| crystal | space group | method | remark | result |
|---|---|---|---|---|
| melt-quenched amorphous Mo80Au16W4 | - | ML-r²SCAN | a learned potential made the glass | per-atom formation energy 0.35 eV atom⁻¹ |
| amorphous Hf72Nb17Al11 oxide | - | ML-r²SCAN+rVV10 | a learned potential made the glass | E 139 GPa |
| MnSc(HPO4)2(OH)·6H2O | P-1 | ML-r²SCAN+U+rVV10 | - | average electron effective mass 7.3 m0 |
| amorphous Ta76Fe24 oxide | - | ML-r²SCAN+rVV10 | a learned potential made the glass | per-atom formation energy -2.88 eV atom⁻¹ |